VNi2H6 (Imm2) by ML-r2SCAN -> vibrational free energy (1000 K) -21 meV/atom
MgNi2Sn2Te4S (I-4) by ML-r2SCAN+rVV10 -> vibrational free energy (1000 K) -455 meV/atom
Na3Co(AsO3)(PO4) (P21) by ML-r2SCAN+U -> vibrational free energy (1000 K) -222 meV/atom
Cu5Ag3Au10 (Fmm2) by ML-r2SCAN -> vibrational free energy (1000 K) -517 meV/atom
Cu2AuSnSe4 (I-42m) by ML-r2SCAN -> vibrational free energy (1000 K) -486 meV/atom
Ba2SF2 (P4/nbm) by ML-r2SCAN+rVV10 -> vibrational free energy (1000 K) -401 meV/atom
In6SnAsSe9 (R3m) by ML-r2SCAN+rVV10 -> vibrational free energy (1000 K) -489 meV/atom
Au2CrMg (Fm-3m) by ML-r2SCAN -> vibrational free energy (1000 K) -479 meV/atom